Neural-network predictions for possibly hypothetical materials

formula, space group, case, functional, remark, result
FeCo3O8, P63mc, -, ML-r²SCAN, -, minimum plasma energy ħω_p 0.39 eV
Bi₃Te₄O₁₀Cl₅, C2/m, evaluated at temperature T = 300 K, ML-r²SCAN+rVV10, -, median free path ℓ of the phonons that carry heat 8.4 nm
Ga₂Ni₂Ba, Fddd, -, ML-r²SCAN, -, reflectivity (550 nm) 49.4 %
AlNi₁₆Sr₂, R3m, -, ML-r²SCAN, -, cohesive energy per atom 4.37 eV atom⁻¹
BiSbTe₃, P2/m, Sn_Bi defect, ML-r²SCAN+rVV10 with HSE06 band edges, further charges may be stable, charge-state transition level (0/-) under the CBM 0.59 eV
MnFeBi₃, C2/m, -, ML-r²SCAN, -, perceptual lightness L* 81.3
Mo₂Ge₃Te, Cm, -, ML-HSE06, -, mass density 8.31 g/cm3
ScCdCsF₆, Imma, -, ML-r²SCAN shifted to the HSE06 gap, -, "E_onset (direct absorption, α = 10/μm) 8.16 eV"
Pd₈NiBi₄Te₆, P3m1, -, ML-r²SCAN, -, reflectivity (633 nm) 63.9 %
Fe₃BH₁₂O₁₂, C2, -, ML-r²SCAN, -, highest zone-center longitudinal optical phonon frequency 3689 cm-1
hafnium nitride/Ga₂AsSb(110) interface, -, -, ML-r²SCAN with HSE06 band edges, this method failed a lab check, barrier height Φ_Bp 0.25 eV
potassium chlorate(VII), Pnma, -, ML-r²SCAN, -, phonon free energy F_ph(100 K) 78.8 meV atom⁻¹
Pt₃Ca₂As, R3̄m, -, ML-r²SCAN, -, interband part of Im ε(ω) at a photon energy of 5 eV 5.93
Sr₃InSb₂Pd₅Rh₂, P4/mmm, -, ML-r²SCAN, -, D(E_F) 0.509 per eV per atom
YHSi₃, P2/m, -, ML-r²SCAN, -, "absorption cross section per particle volume (C_abs/V) for a small sphere immersed in water, 400 to 700 nm 10.6 μm²/μm³"
Cd₄CsP₃, P2₁2₁2₁, -, ML-r²SCAN+rVV10, -, phonon free energy F_ph(1000 K) -475 meV atom⁻¹